{"formula": "amorphous Ni84Zn16", "xc": "ML-r²SCAN", "remark": "a learned potential made the glass", "dens. [g/cc]": 8.89}
{"formula": "glassy Al0.8Y0.2O0.814N0.458", "xc": "ML-r2SCAN+rVV10", "remark": "a learned potential made the glass", "dens. [g/cc]": 3.60}